Sr11Mg3Ag4S4O12 [P21/c, No. 14]; ML-r2SCANh; formation energy per atom: -2.40 eV atom⁻¹
Sr15CeNi3O20 [Cc, No. 9]; ML-r2SCAN meta-GGA; average electron effective mass: 41 m₀
TiCoIrAl [F-43m, No. 216]; ML-r2SCAN meta-GGA; incompressibility: 209 GPa
Ni3Bi [I4/mmm, No. 139]; ML-r2SCAN, quasi-harmonic to first order; mean linear thermal expansion coefficient at 300 K from r2SCAN: 16.0 ppm/K
(100)-oriented La2TiSe5 surface [C2/m, No. 12]; ML-r2SCAN meta-GGA; valence band maximum below the vacuum level: 5.67 eV
Cu3MoO6 [Ia-3, No. 206], T = 300 K; ML-r2SCAN+U; lattice thermal conductivity κl in the absence of isotopic disorder: 3.10 W m-1 K-1
In2AsP (001) with a HfPt3 overlayer; ML-r2SCAN meta-GGA; interfacial energy: 1.08 J m⁻²
CaBi6V4O20 [P-1, No. 2], vanadium antisite on the Bi site, at the chemical potential limit most favorable to the defect; ML-r2SCAN with HSE06 band edges (remark: further charges may be stable); formation energy for EF in the middle of the band gap: 0.92 eV
monolayer Bi2Se3 in contact with Sb (01-12); ML-r2SCAN+rVV10 with HSE06 band edges (remark: this method failed a lab check); ΦBn: -0.73 eV
Zn3Gd4S9 [P-1, No. 2]; ML-r2SCAN meta-GGA (remark: without LO-TO splitting); highest-frequency Γ mode without LO–TO splitting: 360 cm^-1
glassy Al2O3-SiO2-SrO (30.9 mol% SiO2 and 22.1 mol% SrO, balance Al2O3); ML-r2SCAN+rVV10 (remark: a learned potential made the glass); ρ: 3.11 g/cm³
Rh3TlMg [Pm-3m, No. 221]; ML-r2SCAN meta-GGA; rigidity modulus: 65 GPa
Am4Bi3 [I-43d], (321) surface; ML-r2SCAN meta-GGA; specific surface energy: 0.74 J m⁻²
F-43m GaSb (100)/F-43m AlP (110) stack; ML-r2SCAN+rVV10 (remark: this method failed a lab check); ideal work of separation: 0.84 J m⁻²
amorphous Hf44Al25Zr18Si13 oxide; ML-r2SCAN with HSE06's shift (remark: a learned potential made the glass; this method failed a lab check); predicted Tauc bandgap Eg: 5.52 eV
a-Sc0.8Zr0.2O1.6/4H-SiC interface; ML-r2SCAN with hybrid band edges (remark: a learned potential made the glass; this method failed a lab check); conduction band offset (CBO, barrier for electrons): 0.50 eV